Panel (b): Cu1.4V1.6US4 (space group I-42m, tetragonal), room-temperature ML-estimated energy of formation -1.1 eV/atom.
Panel (b): Na6U4CO17, room-temperature ML-estimated energy of formation -2.8 eV/atom.
Panel (b): Np2Te5, room-temperature ML-estimated energy of formation -0.9 eV/atom.